We used a machine-learned model to estimate what the named method would give for every value below; these are not calculations or measurements. Some random noise has been added.

For a system consisting of the interface between Bi (0001) and YOF (0001) containing hydrogen at 4.5 atoms per nm² (remark: not checked against measurements), the ML-estimated r2SCAN meta-GGA work of adhesion (energy per area to part the interface into relaxed surfaces, leaving the impurity where the energy is lower) is 0.01 J/m².
The work of separation (relaxed, with the impurity staying on whichever surface gives the lower energy) that ML-estimated r2SCAN+rVV10 assigns to Pd (001) on MoO2 (-101) with aluminum impurities at 5.5e14 cm⁻² trapped beneath the film (remark: this method has passed no lab check, and failed one on pairs that react) is 2.16 J/m².
Using ML-estimated r2SCAN+rVV10, we find that the film-substrate work of separation (including relaxation, with the impurity remaining on the surface where it is more stable) for Al (111) in contact with TaB (111) across an interface containing 11.1 atoms/nm² of aluminum (remark: this method has passed no lab check, and failed one on pairs that react) is 1.8 J/m².
For the binding energy (positive if they attract) (between neutral defects) of a vacancy of Ge next to interstitial Ta in diamond-cubic Ge (Fd-3m), ML-estimated HSE06 hybrid DFT yields about 3.1 eV.
We consider a defect pair of a Sb substitutional on O and a vanadium substitutional on Si in quartz (silicon dioxide) (P3221), for which the ML-estimated HSE06 hybrid DFT E_bind (positive if bound) for neutral pair from neutral constituents is 4.1 eV.
If ML-estimated r2SCAN meta-GGA is used for the Pt (111)/Ga-terminated Ti2GaC (0001) boundary decorated with 8.8 atoms of oxygen per square nanometre (remark: not checked against measurements), the resulting separation energy per unit area (after relaxation, impurity kept on the side that minimizes the energy) is about 2.4 J/m².
We report the ML-estimated r2SCAN+rVV10 impurity-modified work of separation for the Ag (111)/Sr-terminated SrHfO3 (010) boundary decorated with fluorine at 0.86 monolayer coverage (remark: this method failed a lab check: a work of adhesion's change between two substrates) as about 1.7 J/m².
Result for interstitial tantalum at the interface between VIr3 and Si (111) (remark: an idealized interface), ML-estimated r2SCAN meta-GGA level, segregation energy (final minus initial energy as the dopant leaves the semiconductor interior for the best interface site): -2.2 eV.
This section concerns a nearest-neighbor V_S–N_i pair in 2H-MoS2 (P6_3/mmc), whose binding energy of the complex (energy cost of separating the pair) for neutral defects in ML-estimated HSE06 hybrid DFT is 4.1 eV.
Note on the Se–S complex ($\mathrm{Se_{O}}$–$\mathrm{S_{i}}$) in zircon-type hafnium silicate: binding energy (positive if they attract) (between neutral defects) with ML-estimated HSE06 hybrid DFT is 1.33 eV.
For TaSi2 (11-21) coated with Al (001), with a sheet density of 6.1e14 boron atoms per cm² at the boundary (remark: this method has passed no lab check, and failed one on pairs that react), the relaxed separation work (lower of the values for leaving the impurity on the film or on the substrate) expected from ML-estimated r2SCAN+rVV10 is about 2.3 J/m².
For Pb (111) deposited over fluorine at 0.80 monolayer coverage on La2SiO5 (100) (remark: not checked against measurements), ML-estimated r2SCAN meta-GGA gives the relaxed separation work as about 0.9 J/m².
ML-estimated HSE06 hybrid DFT pair binding energy for neutral pair from neutral constituents (energy cost of separating the pair) for the Li–Pd complex (Li<sub>i</sub>–Pd<sub>Ti</sub>) in rutile TiO<sub>2</sub>: about 2.83 eV.
Method: ML-estimated HSE06 hybrid DFT; property: binding energy (positive if they attract) (between neutral defects); structure: a sulfur–antimony defect pair (S_Se–Sb_Se) in cubic ZnSe; value: 0.4 eV.
The ML-estimated r2SCAN meta-GGA result for the energy of segregation (dopant at the optimal interface site minus dopant in the semiconductor) of interstitial niobium at an interface site in the Li/Si (111) stack (remark: an idealized interface) is -0.6 eV.
In this work, the incremental interstitial binding energy for the complex formed when interstitial zirconium joins the vacancy-dopant cluster As4V in Ge (remark: all defects neutral) at the ML-estimated HSE06 hybrid DFT level is 1.99 eV.
The ML-estimated r2SCAN meta-GGA result for the interfacial segregation energy (energy at the preferred interface site, taking the semiconductor interior as zero) of an interface between V3Sn (relaxed from COD 1540204) and Si (110) containing phosphorus occupying one Si site (remark: an idealized interface) is about -1.39 eV.
